Machine-learning estimates, not calculations

Cmcm CaAg (010) on top of Cmc2_1 K2S3 (110) by ML-predicted r2SCAN+rVV10 (remark: this method failed a lab check: work of separation) => W_sep 1.07 J/m^2
P-3m1 HfS2 (0001) on top of R-3m CaCN2 (11-20) by ML-predicted r2SCAN+rVV10 => W_sep 0.38 J/m^2